Machine-learning estimates, not calculations

* HfO2 [Pca21], La on Hf's site next to Si on O's site: estimated HSE06 hybrid DFT binding energy for EF at midgap (energy released on pairing) 0.85 eV